Values estimated by a neural network for real and hypothetical materials (not calculations).

ML-r2SCAN meta-GGA gives Co₅MnP₄ in P4/mmm (remark: without LO-TO splitting) a top optical phonon of 435 cm-1.
ML-r2SCAN meta-GGA predicts that Al₄Pt₂Mn₃ in C2/m has a plasma frequency of 3.31 eV.
ML-HSE06 hybrid DFT gives Ag2Be2YS6 in C2/m a predicted band gap of 0.00 eV.
ML-r2SCAN meta-GGA gives Fe at infinite dilution in Sc in P6₃/mmc a heat of solution from its element of 0.77 eV.